ML-r²SCAN+rVV10 predicts that Ir(110)/ML ZrS₂ has a unrelaxed work of separation of 2.36 J/m².
ML-r²SCAN+rVV10 predicts that (TiO₂)₀.₇₆₅(La₂O₃)₀.₁₇₉(Nb₂O₅)₀.₀₅₆ glass (remark: a learned potential made the glass) has a Young's modulus of 103 GPa.
an ML model of the study of adsorption in HSE06 (starting from r²SCAN's structures) predicts that ReTaRu₂ (110) in #225 has an adsorption energy of CO by HSE06 of -2.37 eV.
ML-HSE06 hybrid DFT gives the (11-1) surface of RuFe(BO3)2 in P-1 (from the bulk band edges) an ionization energy of 6.56 eV.
ML-r2SCAN meta-GGA gives CsMgB₃F₁₂ in #148 a static permittivity of 4.18.
ML-r2SCAN meta-GGA predicts that CuSiP₂ (102) in #122 has a surface energy of 0.82 J/m2.
ML-r2SCAN meta-GGA predicts that (Nb₂O₅)₀.₃₀₁(WO₃)₀.₄₉₃(La₂O₃)₀.₀₆₈(TiO₂)₀.₁₃₇ glass (remark: a learned potential made the glass) has a static dielectric constant of 16.0.
ML-r²SCAN+rVV10 with HSE06 band edges predicts that P63/mmc Ti2AlC(0001) on F-43m BN(110) (remark: this method failed a lab check) has an electron barrier of 3.08 eV.